Machine-learning estimates, not calculations

According to surrogate r2SCAN+rVV10, a film of Au (110) on V<sub>3</sub>B<sub>2</sub> (201) has a work of separation of 3.3 J/m². At the surrogate r2SCAN+rVV10 level, Pm-3m HoHg(100) on I-4 Cu2ZnSnSe4(100) (remark: this method failed a lab check: work of separation) shows a work of separation of 3 J/m². At the surrogate r2SCAN+rVV10 level, a film of Cs<sub>2</sub>PtC<sub>2</sub> (10-10) on ZnGeP<sub>2</sub> (110) shows a work of separation of 0.5 J/m². At the surrogate r2SCAN+rVV10 level, P4/mmm Sr2Nb5O9(001) on Pm-3m TbMg(110) shows a work of separation of 2 J/m².